{"compound": "amorphous La22.8Si15.2O57.1N5", "method": "ML-r2SCAN", "remark": "a learned potential made the glass", "E_form [eV atom⁻¹]": -3.28}
{"compound": "amorphous Ga17.6Y13.3Ta8.2O48.7N12.2", "method": "ML-r2SCAN", "remark": "a learned potential made the glass", "E_form [eV atom⁻¹]": -2.54}
{"compound": "amorphous germanium-arsenic-tellurium-selenium (22 at.% Ge, 28 at.% As, 19 at.% Te and 31 at.% Se)", "method": "ML-r²SCAN+D3", "remark": "a learned potential made the glass", "E_form [eV atom⁻¹]": -0.01}
{"compound": "amorphous Si23.1Al9.8Ti2.1O65", "method": "ML-r2SCAN", "remark": "a learned potential made the glass", "E_form [eV atom⁻¹]": -2.96}
{"compound": "amorphous Y52Sb48 oxide", "method": "ML-r2SCAN", "remark": "a learned potential made the glass", "E_form [eV atom⁻¹]": -2.71}
{"compound": "amorphous Sb90Cu10 oxynitride with 34% N", "method": "ML-r2SCAN", "remark": "a learned potential made the glass", "E_form [eV atom⁻¹]": -1.12}
{"compound": "amorphous Si16.1Y15.8Al5Ti1.5O51.7N9.9", "method": "ML-r2SCAN", "remark": "a learned potential made the glass", "E_form [eV atom⁻¹]": -3.01}
{"compound": "amorphous Si16Ga4Se80", "method": "ML-r²SCAN+D3", "remark": "a learned potential made the glass", "E_form [eV atom⁻¹]": -0.20}